{"formula": "junction between HgₓMg₁₋ₓTe (x = 0.1875) and CdₓMg₁₋ₓTe (x = 0.75), strained to CdTe (001)", "xc": "ML-HSE06+SOC", "remark": "this method failed a lab check", "electron barrier from the first layer into the second [eV]": -0.19}
{"formula": "Pr2Si2Ni2MoO13", "sg": "Ama2", "xc": "ML-HSE06", "remark": "4f levels left out", "estimated band gap [eV]": 2.02}